Compound; Symmetry; Theory; Bulk modulus [GPa]
Rh-Cu-Ga compound RhCuGa2; P4_222, No. 93; ML-r2SCAN meta-GGA; 164
MgAs2N4; I-4, No. 82; ML-r2SCAN+rVV10; 117